Wherever a method is named below, the value is a machine-learned estimate of what it would give, not a calculation or measurement. Some random noise has been added.

This section concerns one Mo atom in an interstitial position at the junction of Hf5Ge3 and Si(100) (remark: an idealized interface), whose segregation energy (best interface site versus semiconductor bulk, negative values favour pile-up) in ML-predicted r2SCAN meta-GGA is -2.8 eV.
With the ML-predicted HSE06 hybrid DFT functional, the binding energy (positive if they attract) (between neutral defects) for a Re–Co defect pair (Re_B–Co_i) in hexagonal boron nitride works out to 2.4 eV.
For reference, the ML-predicted HSE06 hybrid DFT binding energy for neutral defects (energy cost of separating the pair) for the Fe(Si)-N(i) associate in β-Si3N4 (P6_3/m) is 2.3 eV.
For a system consisting of Co in an interstitial position complexed with Ru in an interstitial position (Co_i–Ru_i) in aluminium nitride, the ML-predicted HSE06 hybrid DFT E_bind for neutral pair from neutral constituents (energy released on pairing) is 0.8 eV.
For reference, the ML-predicted r2SCAN+rVV10 relaxed work of adhesion for an interface holding 6.1 C atoms per square nanometre between Au(111) and rock salt-structured SrO(001) (remark: this method failed a lab check: a work of adhesion's change between two substrates) is 0.4 J/m^2.
The ML-predicted HSE06 hybrid DFT result for the association energy (isolated defects minus complex) for neutral pair from neutral constituents of the Sc-Mn pair (Sc_Si–Mn_Si) in silicon (Si) is 1.6 eV.
Property: interfacial work of separation; system: an interface holding 12.9 atoms/nm² of C between TiN(001) and MnP-structured PtSi(011) (remark: not checked against measurements); ML-predicted r2SCAN meta-GGA value: 0.0 J/m^2.
Density functional theory with ML-predicted HSE06 hybrid DFT puts the association energy (neutral defects, positive means attraction) for a complex of a F-for-Ge substitution and a Sn-for-Ge substitution in zincblende SiGe (chemically ordered alloy) at about 0.6 eV.
For Ir(111) bonded to Al-ended 312 MAX-structured Ti3AlC2(0001) with Mn at a dose of 1.1e15 cm^-2 in between (remark: not checked against measurements), the relaxed work of adhesion at the ML-predicted r2SCAN meta-GGA level of theory is 4.1 J/m^2.
System: a substitutional Te atom at the interface of Cr on SiGe(100) (remark: an idealized interface); functional: ML-predicted r2SCAN meta-GGA; segregation energy (dopant energy at the best interface site minus that inside the semiconductor): -1.7 eV.
The ML-predicted HSE06 hybrid DFT result for the interstitial trapping energy of the Sc_i defect added to a monovacancy with four In substituted in its first shell in elemental silicon (remark: all defects neutral) is 1.5 eV.
For the work of separation (relaxed, with the impurity staying on whichever surface gives the lower energy) of the Nb(110)/zircon-structured HfSiO4(101) interface after the addition of 1.1e15 Mg atoms per square centimetre (remark: this method failed a lab check: a work of adhesion's change between two substrates), ML-predicted r2SCAN+rVV10 yields about 1.5 J/m^2.
The dopant segregation energy (best interface site relative to the semiconductor interior, negative if the interface is preferred) obtained with ML-predicted r2SCAN meta-GGA for S at an interstitial site sitting between the GdSi film and the Si(110) surface (remark: an idealized interface) is -4.9 eV.
We report the ML-predicted HSE06 hybrid DFT binding energy (positive if they attract) (between neutral defects) for the tellurium-hydrogen pair (Te_O–H_i) in C-type scandium sesquioxide as about -0.1 eV.
